Rough figures, taken from calculations and perturbed at random

formula; symmetry; system; functional; remark; result
zircon, ZrSiO4; -; Al on Si's site next to N on O's site; approximate HSE06; the host may rearrange around N_O(+4); charge-conserving binding energy for Al_Si(-1) + N_O(+4) → Al_Si–N_O(+3) 3.84 eV
HfO2; Pca21; Si at a site normally held by Hf next to Si substituting for Hf; approximate HSE06; -; transition level above valence band (0/-2) 4.56 eV
Si-I; -; substitutional Bi on the Si sublattice beside Au in place of one Si atom; approximate HSE06; -; ε(+1/0) referenced to the valence band edge -0.04 eV
C; Fd-3m; O on the C sublattice and the Sn_C substitutional defect on neighbouring sites; approximate HSE06; -; (+1/0) level measured from the valence band maximum 1.67 eV
α-Al2O3; -; substitutional N on the O site next to the Ga_Al substitutional defect; approximate HSE06; "Ga_Al–N_O(+4) may not be converged; N_O(+4) may not be converged"; fixed-charge binding energy (q = +4) 0.31 eV
Si2N2O; Cmc21; Al_Si substitutional defect and C at a site normally held by N on neighbouring sites; approximate HSE06; the host may rearrange around Al_Si–C_N(+2); binding energy associated with Al_Si(+1) + C_N(+1) → Al_Si–C_N(+2) 1.57 eV
monoclinic ZrO2; P21/c; Ti on Zr's site next to interstitial O; approximate HSE06; the host may rearrange around Ti_Zr–O_i(-3); binding energy (positive if they attract) (Ti_Zr(-1) + O_i(-2) → Ti_Zr–O_i(-3)) -0.08 eV
zinc-blende GaAs; F-43m; complex of substitutional C on the As sublattice and a Ga_As substitution; approximate HSE06; -; transition level above valence band (+1/0) -0.07 eV
wurtzite GaN; -; extra F atom between lattice sites paired with the Ga monovacancy at nearest-neighbour distance; approximate HSE06; "v_Ga–F_i(0) can rearrange into a lower defect; v_Ga–F_i can rearrange into a lower defect; F_i can rearrange into a lower defect"; binding energy associated with v_Ga(+1) + F_i(-1) → v_Ga–F_i(0) 2.7 eV
w-AlN; -; Be substituting for Al paired with Mg on the Al site; approximate HSE06; -; complex binding energy for total charge +1 0.26 eV
Y2O3; -; Al on Y moving with a neighbouring V_Y in charge state -3, bixbyite; approximate HSE06; -; diffusion barrier (in all three dimensions) 2.07 eV
3C-SiC; F-43m; B_Si-C_Si pair; approximate HSE06; -; transition level above valence band (+1/0) 0.09 eV
antiferrodistortive SrTiO3; -; Nb_Ti substitutional defect next to a vacancy left by a missing Ti atom; approximate HSE06; "sensitive to the host's soft mode; the perfect host can distort, which the reference lacks; the host may rearrange around Nb_Ti–v_Ti(+1); Nb_Ti–v_Ti can rearrange into a lower defect"; +1/-3 thermodynamic level (from VBM) 1.28 eV
monoclinic Ga2O3; -; Li substituting for Ga in the first coordination shell of In occupying one Ga site; approximate HSE06; the host may rearrange around In_Ga–Li_Ga(+1); +1/0 level relative to the VBM 0.91 eV
bulk hexagonal BN; -; N on B's site next to O on N's site; approximate HSE06; -; binding energy, neutral complex from neutral partners 3.53 eV
SiO2; -; Sn interstitial [+2], α-quartz; approximate r2SCAN; The lowest form's or the saddle's largest moves, in the smaller cell and then in HSE06, add up to over 0.8 Å, so HSE06's value is less sure; migration barrier (along [0 0 1]) 0.55 eV
rutile (TiO2); -; F_O substitutional defect directly beside substitutional F on the O site; approximate HSE06; sensitive to the host's soft mode; pair binding energy for a Fermi level at the host's own trapped hole's level 0.02 eV
HfZrO4; Pc; nearest-neighbor pair of W substituting for Hf and substitutional La on the Zr sublattice, an ordered alloy; approximate HSE06; "La_Zr–W_Hf(-7) may not be converged; some electrons of La_Zr–W_Hf(-7) may be the host's own; the host may rearrange around La_Zr–W_Hf(-7); some electrons of W_Hf(-6) may be the host's own; W_Hf(-6) may not be converged; the host may rearrange around W_Hf(-6)"; pair binding energy (La_Zr(-1) + W_Hf(-6) → La_Zr–W_Hf(-7)) -0.31 eV
beta-Si3N4; -; C_N-Ge_Si pair; approximate HSE06; -; energy released by the reaction C_N(+1) + Ge_Si(0) → C_N–Ge_Si(+1) 0.32 eV
bulk 2H-WSe2; -; interstitial Be atom with charge +2; approximate HSE06; -; migration barrier (within the (0 0 1) plane) 0.6 eV
cubic CaF2; -; yttrium in place of one calcium atom paired with a F_i interstitial; approximate HSE06; -; fixed-charge binding energy (q = 0) 0.78 eV